monolayer TiS3 on Cd(10-10)
functional: ML-r²SCAN+rVV10 with HSE06 band edges
remark: this method failed a lab check
n-type barrier height: 0.17 eV

monolayer GaS on Pb(100)
functional: ML-r²SCAN+rVV10 with HSE06 band edges
remark: this method failed a lab check
n-type barrier height: 0.48 eV